Compound, Symmetry, Method, F_vib including zero-point energy at 200 K [meV/atom]
ZrS2O8, "C2/c, no. 15", ML-r2SCAN meta-GGA, 87.8
Bi4Y4SrBa, "P-42m, no. 111", ML-r2SCAN+rVV10, -24.1
Bi2AgO3Cl, "P21/m, no. 11", ML-r2SCAN+rVV10, 15.1
WMn2CaBa4O12, "R3m, no. 160", ML-r2SCAN+U, 43.2